These calculated values have been blurred a little, so none is exact

Q: What does approximate HSE06 give for a nearest-neighbor pair of an O vacancy and Ca on the Al site in alpha-Al2O3 (R-3c)?
A: The (0/-1) level measured from the valence band maximum is 4.96 eV.

Q: What does approximate HSE06 give for S at a site normally held by O directly beside a single Ta atom replacing Hf in monoclinic HfO2 (remark: S_O–Ta_Hf(+5) may not be converged; the host may rearrange around S_O–Ta_Hf(+5); a level of S_O–Ta_Hf may be missing)?
A: The transition level for +5/+3 relative to the VBM is 1.81 eV.

Q: What does approximate HSE06 give for Si occupying one Al site and one Sc atom in place of a host Al atom on neighbouring sites in wurtzite AlN?
A: The transition level above valence band (+1/0) is 5.17 eV.